According to ML-r2SCAN+rVV10, RuAl (110) on La2SiO5 (−101) (remark: this method failed a lab check) has an interfacial work of separation of 1.17 J/m^2. At the ML-r2SCAN+rVV10 level, Ir (111) on Ta-terminated Ta2B (001) (remark: this method failed a lab check) shows an interfacial work of separation of 6.30 J/m^2. At the ML-r2SCAN+rVV10 level, Al (111) on Ta2C (01−11) (remark: this method failed a lab check) shows an interfacial work of separation of 3.03 J/m^2. According to ML-r2SCAN+rVV10, Au(111) on Hf-ended SrHfO3(101) (orthorhombic perovskite structure) (remark: this method failed a lab check) has an interfacial work of separation of 1.02 J/m^2. According to ML-r2SCAN+rVV10, La (111) on TaB (101) (remark: this method failed a lab check) has an interfacial work of separation of 3.09 J/m^2. At the ML-r2SCAN+rVV10 level, Fe(110) on CaF2(110) (fluorite structure) (remark: this method failed a lab check) shows an interfacial work of separation of 0.68 J/m^2. According to ML-r2SCAN+rVV10, Au(111) on LaInO3(010) (orthorhombic perovskite structure) (remark: this method failed a lab check) has an interfacial work of separation of 1.47 J/m^2. According to ML-r2SCAN+rVV10, Rh (001) on ε-TaN-structured TaN (11−20) (remark: this method failed a lab check) has an interfacial work of separation of 3.38 J/m^2. At the ML-r2SCAN+rVV10 level, Ir (111) on Mo-terminated MoC (0001) (remark: this method failed a lab check) shows an interfacial work of separation of 5.89 J/m^2. According to ML-r2SCAN+rVV10, Ru (0001) on Si-terminated Mo3Si (110) (remark: this method failed a lab check) has an interfacial work of separation of 4.50 J/m^2. At the ML-r2SCAN+rVV10 level, NiAl (110) on B-terminated HfB2 (0001) (remark: this method failed a lab check) shows an interfacial work of separation of 4.06 J/m^2. At the ML-r2SCAN+rVV10 level, Bi (0001) on ScPO4 (100) (remark: this method failed a lab check) shows an interfacial work of separation of 0.30 J/m^2. According to ML-r2SCAN+rVV10, CuZn (110) on O-terminated PtCoO2 (01−11) (remark: this method failed a lab check) has an interfacial work of separation of 2.21 J/m^2. At the ML-r2SCAN+rVV10 level, Ni (111) on Nb2C (0001) (remark: this method failed a lab check) shows an interfacial work of separation of 5.28 J/m^2. At the ML-r2SCAN+rVV10 level, CuAu (101) on Zr-terminated Zr2SnC (0001) (remark: this method failed a lab check) shows an interfacial work of separation of 3.95 J/m^2. According to ML-r2SCAN+rVV10, CuZn (110) on Sb2O3 (100) (remark: this method failed a lab check) has an interfacial work of separation of 0.36 J/m^2. According to ML-r2SCAN+rVV10, Hf (0001) on W5Si3 (101) (remark: this method failed a lab check) has an interfacial work of separation of 4.56 J/m^2. According to ML-r2SCAN+rVV10, Fe (110) on W-terminated W2B (001) (remark: this method failed a lab check) has an interfacial work of separation of 5.48 J/m^2. According to ML-r2SCAN+rVV10, Sn(100) on LiYF4(112) (scheelite structure) (remark: this method failed a lab check) has an interfacial work of separation of 0.29 J/m^2. At the ML-r2SCAN+rVV10 level, Pt (111) on CoSi (110) (remark: this method failed a lab check) shows an interfacial work of separation of 3.94 J/m^2. At the ML-r2SCAN+rVV10 level, Ir(111) on LaInO3(010) (orthorhombic perovskite structure) (remark: this method failed a lab check) shows an interfacial work of separation of 2.14 J/m^2. According to ML-r2SCAN+rVV10, Rh (111) on Ti-terminated Ti2AlC (0001) (remark: this method failed a lab check) has an interfacial work of separation of 6.28 J/m^2. At the ML-r2SCAN+rVV10 level, Pt(001) on MoSi2(001) (molybdenum disilicide structure) (remark: this method failed a lab check) shows an interfacial work of separation of 5.15 J/m^2. According to ML-r2SCAN+rVV10, NiAl(110) on Sn-ended CaSnO3(010) (orthorhombic perovskite structure) (remark: this method failed a lab check) has an interfacial work of separation of 2.02 J/m^2. At the ML-r2SCAN+rVV10 level, Ta (110) on TaN-terminated ε-TaN-structured TaN (11−21) (remark: this method failed a lab check) shows an interfacial work of separation of 3.96 J/m^2. At the ML-r2SCAN+rVV10 level, Cu3Au(111) on MoC(10−10) (tungsten carbide structure) (remark: this method failed a lab check) shows an interfacial work of separation of 3.25 J/m^2. According to ML-r2SCAN+rVV10, Na (110) on TiSi (110) (remark: this method failed a lab check) has an interfacial work of separation of 1.07 J/m^2. At the ML-r2SCAN+rVV10 level, CoAl(110) on TaN(10−11) (ε-TaN structure) (remark: this method failed a lab check) shows an interfacial work of separation of 3.20 J/m^2. At the ML-r2SCAN+rVV10 level, RuAl(110) on YF3(001) (β-YF3 structure) (remark: this method failed a lab check) shows an interfacial work of separation of 0.74 J/m^2. According to ML-r2SCAN+rVV10, Os(0001) on MoSi2(001) (molybdenum disilicide structure) (remark: this method failed a lab check) has an interfacial work of separation of 4.83 J/m^2. At the ML-r2SCAN+rVV10 level, Cd(0001) on YF3(010) (β-YF3 structure) (remark: this method failed a lab check) shows an interfacial work of separation of 0.30 J/m^2. At the ML-r2SCAN+rVV10 level, Al3Sc (111) on Zr-terminated ZrB2 (0001) (remark: this method failed a lab check) shows an interfacial work of separation of 3.48 J/m^2.